Surrogate-model predictions

rhombohedral LaAlO3 (R-3c), Mn_Al substitutional defect as a nearest neighbour of substitutional Sn on the La site
functional: surrogate HSE06
remark: shallow levels aren't counted
energy of the +1/0 transition below the conduction band bottom: 2.83 eV

A-La2O3, interstitial Li immediately neighbouring substitutional F on the O site
functional: ML-estimated HSE06
remark: shallow levels aren't counted
charge transition level (+2/0) below the conduction band minimum: 0.56 eV

fluorite CaF2, Na-on-Ca substitution with a single Re atom replacing Ca as its nearest neighbour
functional: surrogate HSE06
remark: shallow levels aren't counted
depth of the 0/-1 level below the CBM: 2.45 eV

HfZrO4 (Pc), one W atom in place of a host Hf atom in the first coordination shell of substitutional C on the Zr site, an ordered alloy
functional: ML-HSE06
remark: shallow levels aren't counted
transition level below conduction band (+5/+4): 5.39 eV